Estimated by a model fitted to DFT

rutile TiO2, Nb at a Ti site paired with Zn in place of one Ti atom; ML-HSE06 (remark: shallow levels aren't counted); -1/-2 charge-state transition energy above the VBM 3.25 eV
wurtzite GaN, nickel interstitial beside zirconium at a gallium site; surrogate HSE06 (remark: shallow levels aren't counted); +3/+2 thermodynamic level (from VBM) 0.23 eV